Machine-learning estimates, not calculations

ML-HSE06 gives Sc on Hf's site next to interstitial vanadium (V, which isn't a vacancy) in monoclinic HfO2 (space group P21/c) (remark: shallow levels aren't counted) a transition level above valence band (0/-1) of 4.3 eV.
ML-r2SCAN gives Pd migration by the interstitial mechanism in LaAlO3 (space group R-3c) (rhombohedral, charge 0) a migration barrier of 0.9 eV.